Machine-learning estimates for known or invented materials (not first-principles results):

CrInAl (R32) by ML-r²SCAN => total density of states (TDOS) at E$_{F}$ 0.399 per eV per atom
(N2H6)(C2O2N8) (P-1) by ML-r2SCAN+rVV10 shifted to the HSE06 gap => n at 589 nm 1.84
Pd$_{7}$TeP$_{2}$ (I4/mmm) by ML-r²SCAN => resistivity–mean free path product along the worst axis 31.9 ×10⁻¹⁶ Ω m²
NaPuO(AsO4) (C2/c) by ML-r²SCAN => VB1–VB2 splitting in the spin channel of the VBM 0.095 eV